Estimates for ideal, clean interfaces

bcc Cr(110)/anti-K2NiF4-type Ca4P2O(001) junction | ML-predicted r2SCAN+rVV10 (remark: this method failed a lab check: work of separation) | work of separation 1.5 J/m²
cubic ZrRu(100)/cubic SrZrO3(100) junction | ML-predicted r2SCAN+rVV10 (remark: this method failed a lab check: work of separation) | work of separation 2 J/m²